Estimates only: a machine-learned model predicted what each named method would give, and no value below is a calculation or measurement. Some random noise has been added.

Here the film-substrate work of separation (including relaxation, with the impurity remaining on the surface where it is more stable) for the Pd(001)/C-ended WC(0001) (tungsten carbide structure) interface with O impurities at 8.0e14 cm⁻² (remark: this method has passed no lab check, and failed one on pairs that react) is given by ML-predicted r2SCAN+rVV10 as 1.29 J/m2.
Within ML-predicted r2SCAN+rVV10, the relaxed separation work (lower of the values for leaving the impurity on the film or on the substrate) for AlPO4(10-12) (berlinite structure) covered first with 1.3e15 Cl atoms per square centimetre and then with Pb(111) (remark: this method failed a lab check: a work of adhesion's change between two substrates) comes to about 0.2 J/m².
With exchange and correlation described by ML-predicted r2SCAN+rVV10, the relaxed work of separation (cost per unit area of detaching the film, with the impurity on the more favourable face) for a layer of TiAl(101) on a substrate of ZrO2-ended cubic perovskite-type BaZrO3(001) with 10.8 S atoms per square nanometre sandwiched between them (remark: this method failed a lab check: a work of adhesion's change between two substrates) is 0.43 J/m2.
As for an interface holding a sheet density of 8.5e14 Cr atoms per cm² between Mo(110) and quartz-type SiO2(0001) (remark: not checked against measurements), the relaxed work of separation (impurity left on the energetically preferred surface) with ML-predicted r2SCAN comes out at about 0.2 J/m2.
ML-predicted r2SCAN+rVV10 predicts the relaxed film-substrate work of separation for an interface holding 4.1 atoms of H per square nanometre between Ga(010) and Sr-ended cubic perovskite-type SrVO3(001) (remark: this method has passed no lab check, and failed one on pairs that react) to be about 0.9 J/m².
For the work of separation (relaxed separated slabs minus the joined interface, per unit area, with the impurity on its preferred side) for an overlayer of Sn(100) on Ta-ended TaB2(0001) (aluminium diboride structure) with 13.1 C atoms per square nanometre at the buried interface (remark: not checked against measurements), the ML-predicted r2SCAN value is about 0.9 J/m2.
The relaxed separation work that ML-predicted r2SCAN+rVV10 assigns to an interface holding 1/3 ML of C between Cu(001) and Ta3N5(110) (pseudobrookite structure) (remark: this method failed its lab check) is 1.39 J/m².
[ML-predicted r2SCAN+rVV10] The interfacial work of separation (both surfaces relaxed, impurity retained by the one that binds it more strongly) for TiN(001) on Zr-ended SrZrO3(010) (orthorhombic perovskite structure) with 13.4 S atoms per square nanometre where the two meet (remark: this method failed a lab check: a work of adhesion's change between two substrates) is 0.71 J/m2.
In this work, the work of separation after relaxation for In(101) on NiSi2(110) (fluorite structure) with an amount of F equivalent to 1.30 ML where the two meet (remark: this method has passed no lab check, and failed one on pairs that react) at the ML-predicted r2SCAN+rVV10 level is 0.50 J/m².
Within ML-predicted r2SCAN, the work of separation (relaxed separated slabs minus the joined interface, per unit area, with the impurity on its preferred side) for the TiN(001)/SiO2(001) (α-cristobalite structure) boundary decorated with S at 2.1 atoms per nm² (remark: not checked against measurements) comes to 1.0 J/m².
